Hf$_3$Al$_4$C$_6$(10-17) [R-3m] | ML-r²SCAN | direction-averaged surface stress (tensile positive) 1.18 N/m